Values estimated by a neural network for materials that may not exist (not first-principles results)

Compound & Space group & System & Method & Monoisotopic lattice thermal conductivity [W/(m·K)] \\
\hline
Sc$_3$GaCuBi$_7$Mo$_6$O$_{36}$ & P-1, triclinic & for T = 300 K & ML-r2SCAN+U & 1.30 \\